Predictions of a model fitted to DFT for materials that may not exist

With ML-r2SCAN, we obtain for Nb5P7O30 (space group P2) an electronic part of the relative permittivity at the r²SCAN level of 3.18.
Calculations on ZnO(10-10) covered by VPd3 with ML-r2SCAN yield an interface energy E_int of 0.94 J/m^2.
With ML-r²SCAN+rVV10, we obtain for Rh2NaF12 (space group P-1) a K_0 of 20.0 GPa.
Calculations on Br_Se in Sc3YSe6 (space group P2_1/m) with ML-HSE06 (remark: further charges may be stable) yield a (+/0) charge transition level above the VBM of 1.12 eV.
Calculations on GaSb/In0.0625Ga0.9375As0.5Sb0.5 (substrate: InAs(001)) with ML-HSE06 + spin-orbit coupling (remark: this method failed a lab check) yield a conduction band lineup (In0.0625Ga0.9375As0.5Sb0.5 measured from GaSb) of -0.46 eV.
Calculations on β-Ga0.75Al1.25O3/β-Ga0.5Al1.5O3 (substrate: β-AlGaO3(−201)) with an ML model of a dielectric-dependent hybrid + spin-orbit coupling (remark: this method failed a lab check) yield a conduction band lineup (β-Al1.5Ga0.5O3 measured from β-Al1.25Ga0.75O3) of 0.19 eV.
With ML-r2SCAN, we obtain for SrNb4O11 (space group P6322) (at 300 K) a lattice thermal conductivity without isotope scattering of 1.79 W/m·K.
With ML-r²SCAN+rVV10 with HSE06 band edges, we obtain for Br_S in AuAgTeS3 (space group P2_1/m) (remark: further charges may be stable) a (+/0) charge transition level above the VBM of 0.34 eV.